Within ML-r2SCAN with HSE06 band edges, Ti5Sn3 on ZnSe(001) (remark: this method failed a lab check) is found to have an electron barrier of 0.87 eV. Within ML-r2SCAN with HSE06 band edges, LaPb3 on Si(110) (remark: this method failed a lab check) is found to have an electron barrier of 0.57 eV. Within ML-r2SCAN with HSE06 band edges, the ScRh3/Ge (111) interface (remark: this method failed a lab check) is found to have an electron barrier of 0.58 eV. the Hf4CuSi4/β-Ga2O3 (001) interface was studied in ML-r2SCAN with HSE06 band edges (remark: this method failed a lab check), where its electron barrier equals -0.05 eV. the YPd3/Ge (110) interface was studied in ML-r2SCAN with HSE06 band edges (remark: this method failed a lab check), where its electron barrier equals 0.58 eV. Within ML-r2SCAN with HSE06 band edges, the Pt5Ga3/diamond (001) interface (remark: this method failed a lab check) is found to have an electron barrier of 4.63 eV. Within ML-r2SCAN with HSE06 band edges, the Y2Au/β-Ga2O3 (100) interface (remark: this method failed a lab check) is found to have an electron barrier of 0.06 eV. the AuGa/Si (001) interface, with N segregated at the interface was studied in ML-r2SCAN with HSE06 band edges (remark: this method failed a lab check), where its electron barrier equals 0.64 eV. the Mg2Er/diamond (001) interface was studied in ML-r2SCAN with HSE06 band edges (remark: this method failed a lab check; 4f levels left out), where its electron barrier equals 4.35 eV. Within ML-r2SCAN with HSE06 band edges, the GdB2/InGaAs2 (001) interface (remark: this method failed a lab check; 4f levels left out) is found to have an electron barrier of -0.28 eV. PtGa2 on AlP(001) was studied in ML-r2SCAN with HSE06 band edges (remark: this method failed a lab check), where its electron barrier equals 0.87 eV. the ScB2/Si (111) interface, with Sn segregated at the interface was studied in ML-r2SCAN with HSE06 band edges (remark: this method failed a lab check), where its electron barrier equals 0.35 eV. Pt3Pb on InP(110) was studied in ML-r2SCAN with HSE06 band edges (remark: this method failed a lab check), where its electron barrier equals 0.42 eV. Within ML-r2SCAN with HSE06 band edges, the CaAu5/c-BN (110) interface (remark: this method failed a lab check) is found to have an electron barrier of 2.09 eV. Within ML-r2SCAN with HSE06 band edges, the Pd/GaN (0001) interface (remark: this method failed a lab check) is found to have an electron barrier of 1.47 eV. the Sn4As3/6H-SiC (0001) interface was studied in ML-r2SCAN with HSE06 band edges (remark: this method failed a lab check), where its electron barrier equals 0.88 eV.